{"formula": "CrCu6Sn2O12 (100)", "sg": "No. 2", "xc": "ML-r²SCAN+rVV10", "surface formation energy [J/m^2]": 1.12}
{"formula": "AuAsSe (101)", "sg": "No. 62", "xc": "ML-DFT-PBEsol", "surface formation energy [J/m^2]": 0.28}
{"formula": "K3AlSe3 (001)", "sg": "No. 11", "xc": "ML-r²SCAN+rVV10", "surface formation energy [J/m^2]": 0.26}
{"formula": "Pr2HfZrPC2N (041)", "sg": "No. 65", "xc": "ML-DFT-r2SCAN", "surface formation energy [J/m^2]": 1.31}